ML estimates for materials that may not exist (not calculations):

ML-DFT (r2SCAN) predicts that NiO₇Ra₂Si₂ (P4̄2₁m, tetragonal) (remark: without LO-TO splitting) has a highest-frequency Γ mode without LO–TO splitting of 989 cm^-1.
ML-hybrid DFT (HSE06) predicts that TiSnSi2Se6 (R3) has an estimated band gap of 1.2 eV.
ML-DFT (r2SCAN) predicts that a-Zr₀.₇Ta₀.₁₈B₀.₁₂ (remark: a learned potential made the glass; the modulus is about 15% above a fully relaxed glass's) has an elastic modulus of 83 GPa.
ML-r2SCAN+D3 gives amorphous Si15Se49Ga36 (remark: a learned potential made the glass) a formation energy per atom of -0.5 eV/atom.
ML-DFT (r2SCAN) predicts that the (110) surface of Ag₂MgY₃ (P4/mmm, tetragonal) has an electron work function of 3.4 eV.
ML-hybrid DFT (HSE06) predicts that melt-quenched amorphous Se₀.₆₁Ge₀.₂As₀.₁₉ (remark: a learned potential made the glass) has an estimated electronic band gap ignoring tail states of 2.3 eV.
ML-HSE06 + SOC gives an AlₓGa₁₋ₓAs (x = 0.75)/Ge heterostructure, (001) orientation, at the in-plane lattice constant of Si₀.₇₅Ge₀.₂₅ (remark: this method failed a lab check) a conduction band offset ΔE_c (positive if lower in Al₀.₇₅Ga₀.₂₅As) of 0.1 eV.
ML-DFT (r2SCAN) gives HfSiO₄ with a crystalline TaC overlayer, with 4.5 interfacial O atoms per nm² (remark: a learned potential made the glass; this method failed a lab check) a Φ_m,eff of 5.8 eV.
ML-DFT (r2SCAN) predicts that the (213) surface of GaLaPt₃ (I4mm, tetragonal) has a surface formation energy of 1.3 J/m².
ML-hybrid DFT (HSE06) gives BaSr2CoO5 (I4/mcm) a high-frequency dielectric constant of 4.4.
ML-r2SCAN with HSE06 band edges gives a tellurium-site vacancy in ordered CaSe₀.₂Te₀.₈ (C2/m, monoclinic) (in the growth that favours it most) (remark: further charges may be stable) a defect formation energy with E_F halfway between the VBM and CBM of -0.1 eV.
ML-r2SCAN+rVV10 with HSE06 band edges predicts that 1L-PtTe₂ on a CuZn(110) electrode (remark: this method failed a lab check) has an n-type Schottky barrier of 0.8 eV.
ML-r2SCAN+rVV10 gives amorphous As10In15Se75 (remark: a learned potential made the glass) a formation energy per atom of -0.2 eV/atom.
ML-RPBE predicts that the (001) surface of U2CuAu3 (Fmmm) has a RPBE adsorption energy of C of 2.4 eV.
ML-r2SCAN+U gives a neutral O vacancy in MgNiO2 (R-3m) (O-rich) a ΔE_f of 6.0 eV.
ML-r2SCAN+rVV10 with HSE06 band edges gives a hexagonal Na₃Sb(0001)/orthorhombic MgGeN₂(010) heterostructure a valence band offset ΔE_v (positive if lower in MgGeN₂) of 2.0 eV.
ML-DFT (r2SCAN) predicts that VSi2 on diamond(111) has an areal energy density of the interface of 3.6 J/m².
ML-DFT (r2SCAN) gives the (112̄) surface of O₈Se₃Zn₂ (C2/c, monoclinic) a surface formation energy of 0.3 J/m².
ML-r2SCAN with HSE06 band edges predicts that cobalt substituting for antimony in Bi₃O₇Sb (P1̄, triclinic) (remark: further charges may be stable) has a (0/-) defect level above the top of the valence band of 0.8 eV.
ML-DFT (r2SCAN) predicts that the Ba–Te antisite pair in BaO₄Te (C2, monoclinic) (charge: 0) has a formation energy of a close antisite pair of 5.1 eV.
an ML model of a learned potential predicts that melt-quenched amorphous Mg₀.₅₈Si₀.₄₂Ox has a mass density of 2.7 g/cm^3.
ML-r2SCAN with HSE06 band edges gives phosphorus substituting for sulfur in ordered Cd₀.₂Zn₀.₈Se₀.₈S₀.₂ (Imm2, orthorhombic) (in the growth that favours it most) (remark: further charges may be stable) a defect formation energy with E_F halfway between the VBM and CBM of 0.6 eV.
ML-DFT (r2SCAN) predicts that the (210) surface of InPd₂Sr₂ (P4/mbm, tetragonal) has a surface formation energy of 0.7 J/m².
ML-r2SCAN and r2SCAN+rVV10 predicts that AsB₂P (Pmc2₁, orthorhombic) has a total (electronic + ionic) dielectric constant of 9.
ML-DFT (r2SCAN) gives the (101̄1) surface of Cu₂HoNi₃ (P6/mmm, hexagonal) a surface formation energy of 2.0 J/m².
ML-DFT (r2SCAN) predicts that the (012) surface of GeNbRh (Pnma, orthorhombic) has an electron work function of 4.3 eV.
ML-hybrid DFT (HSE06) gives BaO₄Ti₂ (Pc, monoclinic) an estimated band gap of 1.3 eV.
ML-r2SCAN with HSE06 band edges gives the oxygen self-interstitial in BaO₉Te₄ (C2/c, monoclinic) (in the growth that favours it most) (remark: further charges may be stable) a defect formation energy with E_F halfway between the VBM and CBM of 1.1 eV.
ML-r2SCAN+rVV10 predicts that AgO₃Ta (C2/m, monoclinic) has a ΔH_f of -2.2 eV/atom.
ML-r2SCAN with hybrid band edges gives the Sc₀.₉Sr₀.₁O₁.₄₅/1L-MoS₂ heterojunction (remark: a learned potential made the glass; this method failed a lab check) a conduction band offset (Sc₀.₉Sr₀.₁O₁.₄₅ minus MoS₂) of 3.1 eV.
ML-DFT (r2SCAN) gives Ga and Pd on each other's sites in Y3Al3PdGa2 (P-62m) (charge: 0) a formation energy of a close antisite pair of 0.6 eV.
ML-r2SCAN+rVV10 with HSE06 band edges predicts that an orthorhombic Na₂PtO₂(001)/trigonal Pr₂O₃(0001) heterostructure (remark: 4f levels left out) has a valence band offset ΔE_v (positive if lower in Pr₂O₃) of 1.8 eV.